Neural-network predictions (not simulated directly).

Compound  Space group  Case  Method  Surface formation energy [J/m2]
Ta$_5$Mo$_3$  P2/m  (111) surface plane  ML-r²SCAN  2.9
HfMn  Cmcm  (001) surface  ML-r²SCAN  2.0
Lu2NiAg  Fm-3m  (111) surface  ML-r²SCAN  1.3
LiTl$_2$GaF$_6$  Fm$\bar{3}$m  (210) surface plane  ML-r²SCAN  0.3